Properties predicted by machine learning:

When LaHfScTe4Se (P21/c) is calculated with ML-r²SCAN+rVV10, the hole mass is 0.4 m_e.

We ran ML-r²SCAN on orthorhombic Mg2ScPN4 (No. 31) and found that its hole mass is 1.8 m_e.

We ran ML-r²SCAN on monoclinic ScH(CN2) (No. 11) and found that its hole mass is 1.2 m_e.

When orthorhombic LuV7Ga10O34 (No. 22) is calculated with ML-r²SCAN, the hole mass is 6 m_e.

When triclinic C13H11NS2 (No. 2) is calculated with ML-r²SCAN+rVV10, the hole mass is 6 m_e.

We ran ML-r²SCAN on CeAsH (P63/mmc) and found that its hole mass is 0.9 m_e.

We ran ML-r²SCAN on orthorhombic BaNb2O4 (No. 57) and found that its hole mass is 0.5 m_e.

When orthorhombic MgZn2Se3 (No. 44) is calculated with ML-r²SCAN, the hole mass is 0.8 m_e.